Estimated by a model fitted to DFT

Q: What does ML-predicted r2SCAN+rVV10 give for P6/mmm LaZn5(10-10) on Pbam Pb3O4(100) (remark: this method failed a lab check: work of separation)?
A: The work of separation is 3.4 J/m².

Task: estimate the ML-predicted r2SCAN+rVV10 result for P63/mmc Zn(0001) on P63/mmc Ti2GaN(0001).
Answer: work of separation 3.4 J/m²

Task: estimate the ML-predicted r2SCAN+rVV10 result for hexagonal Os(0001) on hexagonal Zr(10-11).
Answer: work of separation 5.2 J/m²

Q: What does ML-predicted r2SCAN+rVV10 give for rhombohedral Ti8C5(0001) on cubic TbTe(100)?
A: The work of separation is 2.1 J/m².